Surrogate-model predictions

surrogate DFT-HSE06 gives the germanium–hafnium complex (GeMg–HfMg) in magnesia (remark: shallow levels aren't counted) a transition level below conduction band (+1/0) of 1.43 eV.
ML-estimated DFT-HSE06 gives the silver–manganese complex (Ag_Si–Mn_i) in silicon (remark: shallow levels aren't counted) a transition level below conduction band (+2/+1) of 1.05 eV.
ML-predicted DFT-HSE06 gives In on Ga's site next to Mo on Ga's site in β-Ga2O3 (C2/m) (remark: shallow levels aren't counted) a transition level below conduction band (+1/0) of 1.04 eV.
ML-predicted DFT-HSE06 predicts that the chlorine–vacancy complex (ClN–VN) in gallium(III) nitride (remark: shallow levels aren't counted) has a transition level below conduction band (+1/0) of 0.07 eV.
estimated DFT-HSE06 gives the germanium–strontium complex (GeAl–SrAl) in corundum (aluminium oxide) (remark: shallow levels aren't counted) a transition level below conduction band (-2/-4) of 0.11 eV.
ML-estimated DFT-HSE06 gives the zirconium–nickel complex (Zr_Zn–Ni_i) in zinc(II) selenide (remark: shallow levels aren't counted) a transition level below conduction band (+1/0) of 0.58 eV.
surrogate DFT-HSE06 predicts that the tungsten–copper complex (W_In–Cu_i) in bixbyite indium sesquioxide (remark: shallow levels aren't counted) has a transition level below conduction band (+4/+3) of 0.51 eV.
estimated DFT-HSE06 predicts that the gallium–carbon complex (Ga_C–C_i) in carbon (Fd-3m, no. 227) (remark: shallow levels aren't counted) has a transition level below conduction band (+1/0) of 3.72 eV.
ML-estimated DFT-HSE06 gives Hf on Cd's site next to Hf on Cd's site in zinc-blende CdTe (F-43m) (remark: shallow levels aren't counted) a transition level below conduction band (+4/+2) of 0.68 eV.
ML-estimated DFT-HSE06 gives the beryllium–phosphorus complex (BeW–PSe) in 2H-tungsten diselenide (remark: shallow levels aren't counted) a transition level below conduction band (-2/-3) of 0.17 eV.
ML-predicted DFT-HSE06 predicts that the silicon–yttrium complex (SiO–YTi) in anatase titania (I4_1/amd, no. 141) (remark: shallow levels aren't counted) has a transition level below conduction band (-2/-3) of 0.14 eV.
ML-estimated DFT-HSE06 gives Nb on Hf's site next to interstitial H in HfO2 (Pca21) (remark: shallow levels aren't counted) a transition level below conduction band (+2/+1) of 2.43 eV.